At the ML-r2SCAN level, amorphous Ga2O3-GeO2-ZnO-SiO2 (26.7 mol% GeO2, 16.3 mol% ZnO and 8.9 mol% SiO2, balance Ga2O3) (remark: a learned potential made the glass) shows a total dielectric constant (electronic + ionic) of 10.4. At the ML model of the study of a defect (r²SCAN, against HSE06's band edges) level, selenium at an interstitial site (Se_{i}) in MgSiO3 (space group P21/c) (remark: further charges may be stable) shows a mid-gap defect formation energy in the most favourable chemical-potential limit of 5.65 eV. At the ML-r²SCAN+rVV10 level, a dilute La solute in Tl (space group C2/m) shows a solution enthalpy referenced to the pure solute element of -1.22 eV. According to ML-r²SCAN+rVV10, P43212 Y2Ge2O7(100) on P63/mmc InGaO3(10-10) (remark: this method failed a lab check) has an interface separation energy of 1.42 J/m². According to ML-r2SCAN, La6Co2Ag (space group Immm) has an unscreened plasma frequency of 1.84 eV. According to ML-r2SCAN, Hf in dilute solid solution in Sn (space group Fd-3m) has a solution enthalpy referenced to the pure solute element of 2.01 eV. At the ML-r2SCAN level, Ba3Sr3NbO8 (space group Pmm2) shows a predicted electronic band gap of 0.00 eV. At the ML-r²SCAN+rVV10 with HSE06 band edges level, the Al3Sc(111)/rutile-structured TiO2(100) interface shows a φ_Bn of 0.28 eV.